According to ML-r2SCAN, DyErPa2O8 (112) (I41/amd) (remark: 4f levels left out) has an ionization energy of 6.6 eV.

According to ML-r2SCAN+rVV10, BiGaAl2S6 (010) (C2/c) has an ionization energy of 6.4 eV.

At the ML-r2SCAN level, Mn3Mo2O9 (101) (Pnma) shows an ionization energy of 5.4 eV.

According to ML-r2SCAN+D4, Na2Ta3S6 (10-10) (R32) has an ionization energy of 4.1 eV.

At the ML-r2SCAN level, CdHfAsP (010) (Cc) shows an ionization energy of 5.1 eV.

According to ML-r2SCAN+rVV10, CsNdMgTe3 (113) (Cmcm) (remark: 4f levels left out) has an ionization energy of 4.8 eV.

At the ML-r2SCAN level, YTeF (010) (Cmcm) shows an ionization energy of 4.9 eV.

At the ML-r2SCAN level, Sr2PbMgSe4 (01-18) (R-3m) shows an ionization energy of 4.5 eV.

According to ML-r2SCAN+rVV10, AlSiNSeF2 (110) (Cc) has an ionization energy of 6.9 eV.

At the ML-r2SCAN level, MgAl2Se4 (110) (Pc) shows an ionization energy of 6.2 eV.

According to ML-r2SCAN, barium disilicide (010) (Pbcm) has an ionization energy of 3.4 eV.

At the ML-r2SCAN+U+rVV10 level, Y10Cu7O22 (010) (Cmmm) shows an ionization energy of 6.4 eV.

At the ML-r2SCAN level, fluorite calcium fluoride (111) shows an ionization energy of 8.5 eV.

According to ML-r2SCAN+rVV10, the (100) surface of FeO(OH) (Pnma) has an ionization energy of 6.2 eV.

At the ML-r2SCAN level, silicon carbide (010) (Pbam) shows an ionization energy of 5.6 eV.

At the ML-r2SCAN level, the (010) surface of AlInO3 (P-1) shows an ionization energy of 6.7 eV.

According to ML-r2SCAN, RbBBr4 (01-2) (P-1) has an ionization energy of 7.0 eV.

According to ML-r2SCAN, the (10-10) surface of SrMnO3 (P63/mmc) has an ionization energy of 4.5 eV.

According to ML-r2SCAN, the (100) surface of NaAlP2S6 (Fdd2) has an ionization energy of 6.3 eV.

At the ML-r2SCAN level, Mg2SSe (112) (P-4m2) shows an ionization energy of 6.5 eV.

At the ML-r2SCAN+rVV10 level, Sr2Ca3Zn4O9 (20-1) (Cm) shows an ionization energy of 4.5 eV.

According to ML-r2SCAN, the (110) surface of CoTa2O6 (P42/mnm) has an ionization energy of 6.2 eV.

At the ML-r2SCAN level, K2Al3O8 (100) (P4bm) shows an ionization energy of 4.7 eV.

At the ML-r2SCAN+rVV10 level, RbAg2NbS4 (010) (Ama2) shows an ionization energy of 5.2 eV.

According to ML-r2SCAN, Ba2XeO6 (110) (Fm-3m) has an ionization energy of 5.6 eV.

At the ML-r2SCAN level, Sr2Ru3O8 (111) (C2/m) shows an ionization energy of 4.3 eV.

At the ML-r2SCAN+rVV10 level, Rb3HPo (110) (Pm-3m) shows an ionization energy of 2.8 eV.

At the ML-r2SCAN level, HfSnO4 (010) (Cmm2) shows an ionization energy of 7.7 eV.

According to ML-r2SCAN, Sc2GeO5 (10-1) (C2/c) has an ionization energy of 7.6 eV.

According to ML-r2SCAN+rVV10, the (210) surface of RbSn3As3 (Pnma) has an ionization energy of 4.2 eV.

According to ML-r2SCAN, the (0001) surface of Na9FeMo6O24 (R-3) has an ionization energy of 6.0 eV.

According to ML-r2SCAN, Fr3TlF6 (210) (Fm-3m) has an ionization energy of 6.1 eV.